Sr$_{3}$Ti$_{2}$O$_{7}$ (space group P2/c, no. 13), neutral vacancy on the O sublattice ($\mathrm{V_{O}}$), O-rich limit by ML-DFT (r2SCAN) => E$_{f}$ 5.44 eV
Ca$_{2}$Sm$_{5}$Y$_{3}$Tl$_{5}$Hg$_{5}$ (space group R$\bar{3}$m, no. 166), neutral vacancy on the Hg sublattice ($\mathrm{V_{Hg}}$), Hg-rich limit by ML-DFT (r2SCAN) => E$_{f}$ 1.41 eV